Machine-learning estimates, not calculations

## sinoite (disilicon dinitride oxide), W$_{\mathrm{Si}}$-F$_{\mathrm{N}}$
ML-estimated DFT-HSE06 results
E$_b$ (energy released on pairing) for F$_{\mathrm{N}}$′′ + W$_{\mathrm{Si}}^{×}$ → (F$_{\mathrm{N}}$–W$_{\mathrm{Si}}$)′′: 1.85 eV

## θ-Al2O3 [C2/m], N on O's site next to Te on O's site
ML-DFT-HSE06 results
remark: shallow levels aren't counted
E(0/-1) - E$_{VBM}$: 3.08 eV

## α-quartz silica [P3$_2$21, #154], Fe$_{\mathrm{i}}$-As$_{\mathrm{Si}}$
ML-estimated DFT-HSE06 results
remark: shallow levels aren't counted
E(0/-1) - E$_{VBM}$: 5.84 eV

## gallium nitride (GaN), W$_{\mathrm{Ga}}$-C$_{\mathrm{Ga}}$
surrogate DFT-HSE06 results
E$_b$ (energy released on pairing) for C$_{\mathrm{Ga}}^{•}$ + W$_{\mathrm{Ga}}^{•}$ → (C$_{\mathrm{Ga}}$–W$_{\mathrm{Ga}}$)$^{••}$: 0.47 eV

## cubic boron nitride, H$_{\mathrm{i}}$-Ta$_{\mathrm{B}}$
ML-DFT-HSE06 results
E$_b$ (energy released on pairing) for neutral defects: 2.96 eV

## carbon (C) [Fd$\bar{3}$m, #227], interstitial C adjacent to vanadium on a lattice site
surrogate DFT-HSE06 results
E$_b$ (energy released on pairing) for Fermi level at the conduction band minimum: 3.31 eV

## beta-Si3N4 [P63/m], Br on N's site next to a vacancy of N
ML-DFT-HSE06 results
E$_b$ (energy released on pairing) for Br$_{\mathrm{N}}^{×}$ + V$_{\mathrm{N}}$′′ → (Br$_{\mathrm{N}}$–V$_{\mathrm{N}}$)′′: 2.03 eV

## 2H-tungsten diselenide, N$_{\mathrm{Se}}$-Cu$_{\mathrm{W}}$
estimated DFT-HSE06 results
remark: shallow levels aren't counted
E(0/-1) - E$_{VBM}$: 0.5 eV

## 3C-silicon carbide [F$\bar{4}$3m, #216], V$_{\mathrm{C}}$-Sn$_{\mathrm{Si}}$
surrogate DFT-HSE06 results
remark: shallow levels aren't counted
E$_{CBM}$ - E(+1/0): 0.52 eV

## m-hafnium oxide, Cu$_{\mathrm{i}}$-Ti$_{\mathrm{Hf}}$
ML-DFT-HSE06 results
E$_b$ (energy released on pairing) for Ti$_{\mathrm{Hf}}^{×}$ + Cu$_{\mathrm{i}}^{••}$ → (Ti$_{\mathrm{Hf}}$–Cu$_{\mathrm{i}}$)$^{••}$: 0.39 eV

## bixbyite indium oxide, Fe$_{\mathrm{i}}$-Mo$_{\mathrm{In}}$
estimated DFT-HSE06 results
E$_b$ (energy released on pairing) for Mo$_{\mathrm{In}}^{•••}$ + Fe$_{\mathrm{i}}^{••}$ → (Mo$_{\mathrm{In}}$–Fe$_{\mathrm{i}}$)$^{•••••}$: -1.93 eV

## 2H-tungsten disulfide [P6$_3$/mmc, #194], Y$_{\mathrm{W}}$-Hf$_{\mathrm{W}}$
surrogate DFT-HSE06 results
E$_b$ (energy released on pairing) for Hf$_{\mathrm{W}}$′′ + Y$_{\mathrm{W}}$′ → (Hf$_{\mathrm{W}}$–Y$_{\mathrm{W}}$)′′′: -0.79 eV